Surrogate-model predictions

Calculations on F on O's site next to interstitial vanadium (V, which isn't a vacancy) in bixbyite In2O3 (Ia-3) with ML-hybrid DFT (HSE06) (remark: shallow levels aren't counted) yield a (3+/2+) triple donor level above the valence band of 1.97 eV.
With ML-predicted hybrid DFT (HSE06), we obtain for the B$_\text{Hf}$–Fe$_\text{Hf}$ complex in monoclinic HfO$_{2}$ (P2$_{1}$/c, no. 14) (remark: shallow levels aren't counted) a (2-/3-) triple acceptor level above the valence band of 3.48 eV.